# Estimates from a network trained on simulations for possibly hypothetical materials (not simulated directly)

When lutetium chromium phosphide (Lu2Cr7P9) [C2/m] is calculated with ML-HSE06, the enthalpy of formation is -0.8 eV per atom.
We ran ML-r2SCAN on B1 Cl6 I3 Mg1 Zr1 [P21] and found that its high-frequency dielectric constant ε∞ (r2SCAN) is 3.2.
When monolayer WSSe (Se side down) on RhTe2 is calculated with ML-r2SCAN+rVV10, the unrelaxed work of adhesion is 0.3 J/m².
We ran ML-r2SCAN on Bi2 Ir2 Ni5 Rh2 Y7 [Imm2] and found that its shear modulus of elasticity is 39 GPa.
We ran ML-r2SCAN on lithium vanadium molybdenum oxide (LiVMoO6) [P21/m] and found that its high-frequency dielectric constant ε∞ (r2SCAN) is 4.6.
When chromium rhenium germanide (Cr2ReGe7) [R3] is calculated with ML-r2SCAN, the shear modulus of elasticity is 80 GPa.
When scandium niobium tungsten oxide (ScNbWO7) [P213] is calculated with ML-r2SCAN, the enthalpy of formation is -2.9 eV per atom.
We ran ML-r2SCAN+rVV10 on In8Se92 glass (at.%) (remark: a learned potential made the glass) and found that its formation energy relative to the pure elements is 0.0 eV per atom.
When Va_O[0] in lanthanum indium oxide (La2InO2) [I4/mmm] (O-rich) is calculated with ML-r2SCAN, the formation enthalpy is 6.3 eV.
We ran ML-r2SCAN+rVV10 with HSE06 band edges on Va_Ag in Ag2 Cd1 Pb1 S3 Se1 [Cm] (remark: further charges may be stable) and found that its E(0/−) - E_VBM is 0.1 eV.
We ran ML-r2SCAN on the (100) surface of barium yttrium oxide (BaY2O4) [Pnma] (from the bulk band edges) and found that its valence band maximum below the vacuum level is 3.3 eV.
We ran ML-HSE06 on AgBS2 [R3c] and found that its predicted Eg is 3.1 eV.